Rough figures, taken from calculations and perturbed at random.

When B diffusing interstitially in bulk 2H-tungsten diselenide (P6$_3$/mmc, 1+ charge state) is treated with approximate r²SCAN, the migration energy in the (0 0 1) plane is about 0.81 eV.
What does approximate HSE give for the E$_{mig}$ along [0 0 1] of La diffusing interstitially in β-silicon nitride (P6$_3$/m, 3+ charge state)? 0.44 eV.
The approximate r²SCAN value of the acceptor level (0/1-) above E$_v$ for the complex formed by Zr substituting for Hf and Zr substituting for Hf (ZrHf–ZrHf) in hafnium oxide (HfO$_2$) (Pca2$_1$) is 5.21 eV.
For F on Te's site in zinc-blende CdTe (F-43m), approximate r²SCAN gives the transition level (1+/1-) above E$_v$ as about 0.92 eV.
For the change in electron barrier height (ΔΦ$_B$,n) for substitutional Sn on Si site 1 of plane 4, with 4 Si nearest neighbors, in sample 2 of an amorphous Hf$_{0.50}$Si$_{0.50}$ contact to Si, the approximate r²SCAN (Ansatz, on VASP's structure, spin orbit: False) value is about 0.14 eV.
The valence band offset ΔE$_v$ (positive if lower in the second layer) that approximate HSE06 + SOC assigns to the interface of In$_{0.25}$Ga$_{0.75}$As with In$_{0.6875}$Al$_{0.3125}$As, strained to InP (001) is 0.34 eV.
In the case of S substituting for As or P at the In$_{0.5}$Ga$_{0.5}$P/GaAs(001) interface (1.56×10¹⁴ atoms/cm²), the energy of segregation to the interface from within In$_{0.5}$Ga$_{0.5}$P from approximate HSE is 0.02 eV.
Note that the approximate r²SCAN+rVV10 with HSE06 band edges conduction band offset ΔE$_c$ (positive if lower in the substrate) for F-43m SiGe(110) on Pmc21 ScAlN2(110) [wurtzite (10-10)] is about -0.99 eV.
For a system consisting of interstitial Cl at the In$_{0.5}$Al$_{0.5}$As/InP(001) interface (1.43×10¹⁴ atoms/cm²) (remark: a nearly equal site gives another shift), the approximate HSE energy of segregation to the interface from within In$_{0.5}$Al$_{0.5}$As is about 0.1 eV.
Estimated binding energy E$_b$ (energy released on pairing) for ($\mathrm{Ga_{Hf}}$-$\mathrm{Ti_{Hf}}$)′′′ formed from $\mathrm{Ga_{Hf}}$′ + $\mathrm{Ti_{Hf}}$′′ for the complex formed by Ga substituting for Hf and Ti substituting for Hf (GaHf–TiHf) in ordered Hf$_{0.5}$Zr$_{0.5}$O$_2$ (Pc, alloy with ordered site occupancy) (approximate PBE0): about -0.39 eV.
